Surrogate-model predictions

Formula, Space group, System, Theory, Remark, Result
monoclinic HfO2, -, nearest-neighbor pair of P on the O site and Ca substituting for Hf, ML-HSE06, -, binding energy (positive if they attract) (Ca_Hf(-2) + P_O(-1) → Ca_Hf–P_O(-3)) -0.48 eV
rhombohedral perovskite LaAlO3, -, B atom occupying a La site paired with In replacing an Al atom, ML-HSE06, -, binding energy (positive if they attract) (B_La(+1) + In_Al(0) → B_La–In_Al(+1)) 0.49 eV
orthorhombic Si2N2O, -, interstitial Be with charge 0, ML-predicted r2SCAN, -, migration barrier 1.27 eV
ZnS, F-43m, "N migration by the interstitial mechanism, zinc-blende, charge -3", surrogate r2SCAN, -, hopping barrier for long-range diffusion 1.64 eV
4H-SiC, -, Ti at a site normally held by Si immediately neighbouring one Zn atom in place of a host C atom, ML-estimated HSE06, -, charge-neutral pair binding energy 0.98 eV
CdTe, -, "vacancy-assisted Zr on Cd sites (with V_Cd), q = 0, zinc-blende", ML-predicted r2SCAN, -, migration energy 1.33 eV
ZrO2, -, "Nb_i carrying total charge +3, monoclinic", surrogate HSE06, -, kinetic barrier to long-range diffusion 2.32 eV
Si, -, "Ga_int, q = -1, diamond-cubic", estimated HSE06, -, hopping barrier for long-range diffusion 0.94 eV
zinc-blende GaAs, -, N_As-P_Ga pair, ML-estimated HSE06, shallow levels aren't counted, +1/0 level relative to the VBM 0.38 eV
wurtzite GaN, -, single Y atom replacing Ga paired with the Y-on-Ga substitution at nearest-neighbour distance, ML-estimated HSE06, -, binding energy (positive if they attract) (Fermi level at the conduction band's bottom) -0.11 eV
zinc-blende GaP, -, "vanadium interstitial migration, q=+2", estimated r2SCAN, -, migration barrier 1.46 eV
β-Si3N4, -, Ge occupying one Si site in the first coordination shell of the Re-on-Si substitution, ML-HSE06, shallow levels aren't counted, location of ε(-1/-2) above the valence band edge 4.83 eV